Surrogate-model predictions

film of Co2Si(101) on LiPb(10-11) by estimated r2SCAN+rVV10 => W_sep 2.28 J/m²
film of Nb(100) on Hf2Si(001) by estimated r2SCAN+rVV10 => W_sep 4.85 J/m²
film of V2AlC(0001) on hexagonal CdS(0001)A by estimated r2SCAN+rVV10 (remark: this method failed a lab check: work of separation) => W_sep 2.95 J/m²
film of NbIr(110) on Pb2ZrTiO6(110) [perovskite (100)] by estimated r2SCAN+rVV10 (remark: this method failed a lab check: work of separation) => W_sep 2.94 J/m²
film of FeAl3Si2(001) on MgSe(100) by estimated r2SCAN+rVV10 (remark: this method failed a lab check: work of separation) => W_sep 0.88 J/m²
TiAl(101)/Si-terminated W5Si3-type Mo5Si3(110) by estimated r2SCAN+rVV10 (remark: this method has passed no lab check, and failed one on pairs that react) => W_sep 3.41 J/m²
C2/m Pt3Si(110) on P63/mmc Mg(0001) by estimated r2SCAN+rVV10 => W_sep 3.27 J/m²
film of TaO2(100) on GaF3(0001) by estimated r2SCAN+rVV10 (remark: this method failed a lab check: work of separation) => W_sep 1.61 J/m²
film of Sr3SnO(100) on IrSi(011) by estimated r2SCAN+rVV10 => W_sep 2.26 J/m²
film of TlSe(211) on monoclinic Ga2O3(100) by estimated r2SCAN+rVV10 => W_sep 0.39 J/m²
TiAl(101)/GeO2(101) (rutile type) by estimated r2SCAN+rVV10 (remark: this method failed a lab check: a work of adhesion's change between two substrates) => W_sep 5.02 J/m²
film of Pt(100) on PbS(111) by estimated r2SCAN+rVV10 (remark: this method failed a lab check: work of separation) => W_sep 1.06 J/m²
film of YPO4(100) on YNiSb(110) by estimated r2SCAN+rVV10 => W_sep 1.57 J/m²
R-3m Ba3V2O8(01-12) on Pm-3m TlBr(110) by estimated r2SCAN+rVV10 => W_sep 0.75 J/m²
C2/c Cu6Sn5(110) on Pmmn Cu3Al(001) by estimated r2SCAN+rVV10 => W_sep 2.56 J/m²
Cmcm Nb2B3(010) on C2/m MgV2O6(001) by estimated r2SCAN+rVV10 (remark: this method failed a lab check: work of separation) => W_sep 2.6 J/m²
film of cubic CdS(100) on ZnAl2O4(100) by estimated r2SCAN+rVV10 => W_sep 2.11 J/m²
film of W2C(010) on LuIr2(111) by estimated r2SCAN+rVV10 => W_sep 4.82 J/m²
film of NbB(001) on Th(111) by estimated r2SCAN+rVV10 => W_sep 3.37 J/m²
film of PdAs2(110) on Ni3Se2(01-12) by estimated r2SCAN+rVV10 => W_sep 1.43 J/m²
film of Ti2O3(0001) on Mg2Ge(111) by estimated r2SCAN+rVV10 (remark: this method failed a lab check: work of separation) => W_sep 1.46 J/m²
In(101)/delafossite-type PdCoO2(01−12) by estimated r2SCAN+rVV10 (remark: this method has passed no lab check, and failed one on pairs that react) => W_sep 1.53 J/m²
C2/m CoGe(100) on R-3m Y2C(0001) by estimated r2SCAN+rVV10 => W_sep 2.92 J/m²
Pm-3m YMg(100) on Pm-3m ZrRu(100) by estimated r2SCAN+rVV10 => W_sep 4.23 J/m²